Properties predicted by machine learning for possibly hypothetical materials:

We ran ML-r2SCAN+rVV10 shifted to the HSE06 gap on Ba2CdSb2 (Ibam, No. 72) and found that its refractive index n in the crystallographic c direction at λ = 589 nm is 4.15.